# Predictions of a model fitted to DFT for materials that may not exist (not simulated directly)

1. CaMg2N2 (space group P3m1), (0001) surface: ML-DFT-r2SCAN ionization energy 3.2 eV
2. LiGeFeO4 (space group I-4), Ge antisite on the Li site, in the growth that favours it most: ML-r2SCAN with HSE06 band edges (remark: further charges may be stable) E_form (E_F at midgap) 1.4 eV
3. tantalum metal (space group Im-3m), dilute limit of Sr doping: ML-DFT-r2SCAN heat of solution ΔH_sol from the pure element 4.2 eV
4. Tm0.7Zn0.3O1.16N0.13/InGaP2: ML-r2SCAN with hybrid band edges (remark: a learned potential made the glass; this method failed a lab check; 4f levels left out) conduction band discontinuity ΔE_c (positive if higher in the insulator) 1.1 eV
5. CaScGaO4 (space group Pnma), (001) surface: ML-DFT-r2SCAN ionization energy 6.1 eV
6. Ag2HgZnCl4 (space group I-42m): ML-DFT-r2SCAN clamped-ion permittivity ε_∞ computed with the r2SCAN functional 3.9
7. Ba2PdCrO6 (space group P-3m1), temperature: 300: ML-DFT-r2SCAN isotropic average of the lattice thermal conductivity tensor at 300 K without isotopic disorder (phonon Boltzmann equation, r2SCAN meta-GGA) 5 W m-1 K-1
8. LaAlO3/PbTiO3 heterostructure grown on NaNbO3(001): an ML model of a dielectric-dependent hybrid + SOC (remark: this method failed a lab check) conduction band discontinuity ΔE_c (positive if higher in the second layer) -2.0 eV